Estimates from a network trained on simulations.

- SrTaSbO6 [#163], T/K = 300: ML-r2SCAN frequency below which heat is carried (90%) 160 cm-1
- trigonal Ta2C(0001)/orthorhombic BaZnOS(010) contact: ML-r²SCAN+rVV10 with HSE06 band edges (remark: this method failed a lab check) hole barrier 2.84 eV
- HfRhIrSn [#119]: ML-r2SCAN colour CIELAB (L*) 77.1
- LaCd [Pm-3m]: ML-r2SCAN zero point energy 13.9 meV/atom